Estimated by a model fitted to DFT

- trigonal SiO₂ (101̄0)/tetragonal SrCu₂O₂ (100): ML-estimated r²SCAN+rVV10 work of separation 2.33 J/m²
- Cu₃Au (111) on top of LiF (110): ML-estimated r²SCAN+rVV10 (remark: this method failed a lab check: a work of adhesion's change between two substrates) work of separation 0.54 J/m²
- cubic FeRh (110)/TiSi₂ (001) [Fddd]: ML-estimated r²SCAN+rVV10 work of separation 3.72 J/m²
- orthorhombic Ir₂Si (010)/L12 NbRh₃ (100): ML-estimated r²SCAN+rVV10 work of separation 5.33 J/m²
- rhombohedral MoS₂ (0001)/cubic NaF (100): ML-estimated r²SCAN+rVV10 work of separation 0.26 J/m²
- Fm-3m Al(100) on I41/amd NbBO4(110): ML-estimated r²SCAN+rVV10 (remark: this method failed a lab check: work of separation) work of separation 1.69 J/m²
- R-3m PdCoO2(01-12) on R-3m BaNiF6(11-20): ML-estimated r²SCAN+rVV10 (remark: this method failed a lab check: work of separation) work of separation 1.36 J/m²
- orthorhombic Ir₃Si₄ (100)/hexagonal LaSeF (101̄0): ML-estimated r²SCAN+rVV10 (remark: this method failed a lab check: work of separation) work of separation 0.82 J/m²
- Im-3m Ta(110) on P63/mmc LiO(11-20): ML-estimated r²SCAN+rVV10 (remark: this method failed a lab check: work of separation) work of separation 6.09 J/m²
- Pa-3 CuS2(110) on F-43m GaAs(110): ML-estimated r²SCAN+rVV10 (remark: this method failed a lab check: work of separation) work of separation 0.87 J/m²
- B2 TiTc (100)/tetragonal Cr₅B₃ (112): ML-estimated r²SCAN+rVV10 work of separation 5.71 J/m²
- Fm-3m Ni(111) on P21/c MoO2(10-1): ML-estimated r²SCAN+rVV10 work of separation 1.79 J/m²
- hexagonal TaSi₂ (101̄0)/scheelite-type CaZnF₄ (112): ML-estimated r²SCAN+rVV10 (remark: this method failed a lab check: work of separation) work of separation 1.5 J/m²
- Fm-3m YSb(100) on Pnnm PtGe2(101): ML-estimated r²SCAN+rVV10 work of separation 1.68 J/m²
- Fm-3m La(100) on Pnma Ca2Sn(001): ML-estimated r²SCAN+rVV10 (remark: this method failed a lab check: work of separation) work of separation 1.25 J/m²
- CsCl-type NdZn (110)/fcc Ag (100): ML-estimated r²SCAN+rVV10 work of separation 2.09 J/m²